At the ML-r2SCAN+U level, PbNiOsO5 (C2/c) shows a product of electrical resistivity ρ and carrier mean free path λ of 254 ×10⁻¹⁶ Ω m².
At the ML-DFT (r2SCAN) level, FrInPb (P4/nmm) shows a product of electrical resistivity ρ and carrier mean free path λ of 39.7 ×10⁻¹⁶ Ω m².
At the ML-r2SCAN+rVV10 level, SnSr2 (I4/mmm) shows a product of electrical resistivity ρ and carrier mean free path λ of 197 ×10⁻¹⁶ Ω m².
At the ML-DFT (r2SCAN) level, Mn2PtIr (P4/mmm) shows a product of electrical resistivity ρ and carrier mean free path λ of 13.4 ×10⁻¹⁶ Ω m².
At the ML-DFT (r2SCAN) level, La2Fe14C (P42/mnm) shows a product of electrical resistivity ρ and carrier mean free path λ of 24.4 ×10⁻¹⁶ Ω m².
At the ML-r2SCAN+rVV10 level, AuBaAs (P3m1) shows a product of electrical resistivity ρ and carrier mean free path λ of 189 ×10⁻¹⁶ Ω m².
At the ML-DFT (r2SCAN) level, Pt2Al2Y (Cmc21) shows a product of electrical resistivity ρ and carrier mean free path λ of 15.5 ×10⁻¹⁶ Ω m².
According to ML-DFT (r2SCAN), NiCeB (P-62m) has a product of electrical resistivity ρ and carrier mean free path λ of 23.1 ×10⁻¹⁶ Ω m².
According to ML-DFT (r2SCAN), Ag2AlZr6 (Cm) has a product of electrical resistivity ρ and carrier mean free path λ of 25.4 ×10⁻¹⁶ Ω m².
According to ML-DFT (r2SCAN), RhNi2Ta (Amm2) has a product of electrical resistivity ρ and carrier mean free path λ of 37.3 ×10⁻¹⁶ Ω m².
At the ML-r2SCAN+rVV10 level, Sc3Sr2BaSe6 (R3m) shows a product of electrical resistivity ρ and carrier mean free path λ of 27.3 ×10⁻¹⁶ Ω m².
According to ML-DFT (r2SCAN), LiMg2Sc4 (Cmmm) has a product of electrical resistivity ρ and carrier mean free path λ of 22.5 ×10⁻¹⁶ Ω m².